Estimates for ideal, clean interfaces

surrogate r2SCAN+rVV10 run on Dy(101̄0) on top of FePt(101) finished: ideal work of separation (W_sep) = 3.34 J/m²
surrogate r2SCAN+rVV10 run on Mo₃B₂(110) on top of TiO₂(100) (P4₂/mnm) (remark: this method failed a lab check: work of separation) finished: ideal work of separation (W_sep) = 2.28 J/m²
surrogate r2SCAN+rVV10 run on Co₂Si(101) on top of MgPd(110) finished: ideal work of separation (W_sep) = 2.99 J/m²
surrogate r2SCAN+rVV10 run on F-43m ZnSe(100) on P-3m1 SrZn2P2(10-11) finished: ideal work of separation (W_sep) = 0.88 J/m²
surrogate r2SCAN+rVV10 run on Os(0001) on Ga2O3(11−20) (corundum structure) (remark: this method failed a lab check: a work of adhesion's change between two substrates) finished: separation work = 2.14 J/m²
surrogate r2SCAN+rVV10 run on LiPd(101̄1) on top of Mg(0001) finished: ideal work of separation (W_sep) = 2.1 J/m²